SrCo2Ge2 [I4/mmm, No. 139], V_Co^× center, Co-rich by ML-r²SCAN → formation energy 0.75 eV
CaAg2Sr2 [P-1, No. 2], V_Ca^× center, Ca-rich by ML-r²SCAN → formation energy 1.29 eV
Bi2(CO3)F4 [Ama2, No. 40], V_O^× center, O-rich by ML-r²SCAN → formation energy 3.97 eV
PtS (platinum(II) sulfide) [P4_2/m, No. 84], V_S^× center, S-rich by ML-r²SCAN → formation energy 3.86 eV
Pb2CdS3 [P-3m1, No. 164], V_S^× center, S-rich by ML-HSE06+D3 → formation energy 2.34 eV
SrMg2Rh [Cmcm, No. 63], V_Rh^× center, Rh-rich by ML-r²SCAN → formation energy 1.48 eV
Ba2PrSbO6 [Fm-3m], neutral O vacancy, O-rich by ML-r²SCAN → formation energy 4.66 eV
Ba2LaMoO6 [P-1, No. 2], V_O^× center, O-rich by ML-r2SCAN+U → formation energy 4.91 eV